Surrogate-model predictions

Crystal & Symmetry & Case & Functional & Remark & Result \\
\hline
monoclinic ZrO2 & P21/c & Ge on Zr's site next to In on Zr's site & ML-predicted HSE06 & - & E_bind (Ge_Zr (q = +1) + In_Zr (q = 0) -> (Ge_Zr-In_Zr) (q = +1), energy cost of separating the pair) 0.42 eV \\
c-boron nitride & - & Ga_B–Hf_B complex & ML-predicted HSE06 & shallow levels aren't counted & transition level ε(0/-) measured from the VBM 5.09 eV \\
sinoite (disilicon dinitride oxide) & - & Ba_Si–P_Si complex & ML-predicted HSE06 & - & E_bind (Ba_Si (q = -2) + P_Si (q = -1) -> (Ba_Si-P_Si) (q = -3), energy cost of separating the pair) -0.14 eV \\
rutile germanium dioxide & P4₂/mnm, No. 136 & Al_Ge–W_Ge complex & estimated HSE06 & shallow levels aren't counted & transition level ε(0/-) measured from the VBM 3.73 eV \\
tetragonal strontium titanate & - & Vac_Sr–Cuᵢ complex & surrogate HSE06 & - & E_bind (neutral pair from neutral constituents, energy cost of separating the pair) 5.12 eV \\
bixbyite indium oxide & Ia3̄, No. 206 & Li_In–Hᵢ complex & ML-estimated HSE06 & - & E_bind (neutral pair from neutral constituents, energy cost of separating the pair) 2.79 eV \\
C-type yttrium oxide & - & C_Y–Si_Y complex & ML-predicted HSE06 & shallow levels aren't counted & transition level ε(2+/0) measured down from the CBM 1.86 eV \\
rutile titanium dioxide & P4₂/mnm, No. 136 & diffusion of interstitial Ta, q = +5 & estimated r2SCAN & - & migration barrier 1.36 eV \\